Er4C2Cl5 (space group Immm, no. 71) by ML-r2SCAN -> average volume per atom 21.6 Å^3/atom
Zn2PdAl (space group C2/m, no. 12) by ML-r2SCAN -> average volume per atom 14.5 Å^3/atom